Estimates for ideal, clean interfaces

{"formula": "FeSi(110) with a Mo₃B₂(201) overlayer", "xc": "estimated r2SCAN+rVV10", "remark": "this method failed a lab check: work of separation", "work of separation W_sep [J/m2]": 4.4}